Estimated by a model fitted to DFT

Q: What does ML-HSE06 give for interstitial Cr and substitutional Y on the La site side by side in A-La2O3 (remark: shallow levels aren't counted)?
A: The ε(0/-1) referenced to the valence band edge is 4.74 eV.

Task: estimate the ML-estimated HSE06 result for In at a site normally held by Al as a nearest neighbour of one Fe atom in an interstitial position in corundum (Al2O3) (remark: shallow levels aren't counted).
Answer: E(0/-1) − E_VBM 7.45 eV